Values estimated by a neural network for materials that may not exist (not simulated directly):

compound	space group	case	theory	result
P-3m1 SrMg2Bi2(0001) on Pm-3m K3AuO(100), fit 2	-	-	ML-r2SCAN+rVV10	shortest distance across the interface 1.96 Å
Sn2Au9Ca3	Immm	-	ML-r²SCAN	cohesive energy with SOC 3.69 eV/atom
La2FeO4	C2/c	temperature: 300 K	ML-r2SCAN+U	wave-like tunneling share of κL in percent 19.4
PbMnAs	P2_1/c	-	ML-r²SCAN	cohesive energy with SOC 2.82 eV/atom
IrLaTe	P2_13	-	ML-r²SCAN	magnitude of dh 0.00 pC/N
Ca5As9	Fdd2	-	ML-r2SCAN+rVV10	cohesive energy 3.69 eV/atom
Sr2Au15P2	R-3m	-	ML-r²SCAN	density of states at the Fermi level 0.278 per eV per atom
La2Pt3VSn4	P-4m2	-	ML-r²SCAN	optical reflectivity R at 650 nm 51.7 %